- Y2LaPd9 in R-3m, No. 166: ML-r2SCAN meta-GGA interband ε_2 at 1.5 eV 32
- ZrAgCd in P63/mmc, No. 194: ML-r2SCAN meta-GGA interband ε_2 at 1.5 eV 34